Machine-learning estimates, not calculations

formula, functional, remark, work of separation [J/m²]
film of MgAu(100) on TiIr3(100), surrogate r2SCAN+rVV10, -, 3.5
film of Au2O3(010) on PbSe(110), surrogate r2SCAN+rVV10, -, 1.4
film of Ti3AlC(100) on ZrC(100), surrogate r2SCAN+rVV10, -, 2.7
film of TiB(210) on BeO2H2(001), surrogate r2SCAN+rVV10, this method failed a lab check: work of separation, 1.5
Y2Si2O7(111)–Mg(0001) interface, surrogate r2SCAN+rVV10, this method failed a lab check: a work of adhesion's change between two substrates, 0.7
Pm-3m YbIn(110) on Pbcn Rh2O3(010), surrogate r2SCAN+rVV10, this method failed a lab check: work of separation, 3.7
Cmcm YGe(111) on P63/mmc Hf(10-10), surrogate r2SCAN+rVV10, -, 2.7
film of cubic La(111) on CaMg2Bi2(0001), surrogate r2SCAN+rVV10, this method failed a lab check: work of separation, 1.5
film of Zr5Si3(0001) on MgBe2N2(0001), surrogate r2SCAN+rVV10, this method failed a lab check: work of separation, 1.6
Ta3N5(110)–Sr(111) interface, surrogate r2SCAN+rVV10, this method failed its lab check, 1.5
film of Ba2BiSbO6(01-12) on InAs(100), surrogate r2SCAN+rVV10, -, 1
film of ThIr5(10-10) on ScF3(110), surrogate r2SCAN+rVV10, this method failed a lab check: work of separation, 1
film of Bi2MgO6(100) on KNdTe2(10-14), surrogate r2SCAN+rVV10, -, 2.1
HfSi2(111)–Ru(0001) interface, surrogate r2SCAN+rVV10, "this method has passed no lab check, and failed one on pairs that react", 4.8
film of CoGa(110) on Cd(10-11), surrogate r2SCAN+rVV10, -, 2.1
P4/mmm CoPt(100) on Pm-3m LuPd(111), surrogate r2SCAN+rVV10, -, 4
film of FeNi3(110) on NbGa3(001), surrogate r2SCAN+rVV10, -, 4.2
film of Mo3Ge(100) on ScTaO4(010), surrogate r2SCAN+rVV10, this method failed a lab check: work of separation, 1.7
film of TiO2(100) [P42/mnm] on KLuS2(10-11), surrogate r2SCAN+rVV10, -, 0.3
Pm-3m ZrIr3(100) on F-43m ZnSe(110), surrogate r2SCAN+rVV10, this method failed a lab check: work of separation, 2.1
film of hexagonal GaN(11-20) on cubic C(110), surrogate r2SCAN+rVV10, -, 2.6
film of NdCd(100) on Co2FeAl(110), surrogate r2SCAN+rVV10, -, 3.1
film of LaMg(100) on AlGaAs2(001) [zincblende (100)], surrogate r2SCAN+rVV10, this method failed a lab check: work of separation, 2.5
Zr-terminated CaZrO3(010)–Au(111) interface, surrogate r2SCAN+rVV10, this method failed a lab check: a work of adhesion's change between two substrates, 1